At the ML-r²SCAN level, the (0001) surface of TiPd2 [P-3m1] shows a surface energy σ of 1.36 J/m².
According to ML-r²SCAN+rVV10, non-crystalline (SnO2)0.64(HfO2)0.36 (remark: a learned potential made the glass) has a ΔE_form of -2.43 eV atom⁻¹.
According to ML-r²SCAN, the neutral Er vacancy in monoclinic ErZn11Ga intermetallic [C2/m] (Er-rich conditions) has a formation enthalpy of 3.28 eV.
At the ML-r²SCAN level, triclinic Ac2InAgSnSeS6 [P-1] (remark: without LO-TO splitting) shows a highest Γ-point phonon frequency of 344 1/cm.